Note: every value here is a machine-learned estimate of the named method's result; none was calculated or measured. Some random noise has been added.

Question: For a single Mn interstitial paired with P at a site normally held by Si at nearest-neighbour distance in SiGe (remark: all defects neutral), what is the pair binding energy in ML-HSE06? Answer: 0.74 eV.
When a single Sb atom replacing Ge immediately neighbouring a single Sc atom replacing Ge in SiGe, ordered as zinc blende (the real alloy is random) (remark: all defects neutral) is treated with ML-HSE06, the pair binding energy is about 1.0 eV.
Checked the ML-HSE06 binding energy (drop in energy from two distant neutral defects to one neutral pair) for the first-neighbour pair formed by Ca at a site normally held by Si and one Zr atom in an interstitial position in silicon and got 2.78 eV.
Modelling a defect pair in SiGe, ordered as zinc blende (the real alloy is random) with a single vanadium atom replacing Si next to O at a site normally held by Ge with ML-HSE06, one finds that the pair binding energy (energy of the isolated neutral defects minus that of the neutral pair) is 2.4 eV.
The value we adopt for the ML-HSE06 defect-pair binding energy (all species neutral, positive for attraction) of the Sc interstitial with interstitial vanadium as its nearest neighbour in Si (Fd-3m) is 1.4 eV.
If ML-HSE06 is used for the nearest-neighbour configuration of Be on the Ge sublattice and Zn at a site normally held by Ge in SiGe, ordered as zinc blende (the real alloy is random), the resulting pair stabilization energy (energy saved by combining two neutral defects into a neutral complex) is about 0.6 eV.
As for a single Cr atom replacing Ge directly beside the Mn_Ge substitutional defect in germanium, the neutral-state binding energy with ML-HSE06 comes out at 1.8 eV.
With exchange and correlation described by ML-HSE06, the pair binding energy (neutral charge states, negative if unbound) for the H_Si substitutional defect and one Sb atom in place of a host Ge atom in adjacent positions in the SiGe (F-43m) lattice is 1.8 eV.
Our ML-HSE06 estimate of the defect-pair binding energy (all species neutral, positive for attraction) for Ge containing an extra Zn atom between lattice sites and the N_Ge substitutional defect as nearest neighbours is 2.8 eV.
The value we adopt for the ML-HSE06 capture energy (drop in energy on adding one neutral interstitial to the neutral cluster) of an interstitial N atom attached to the dopant-decorated vacancy Si2V in Ge is 3.87 eV.
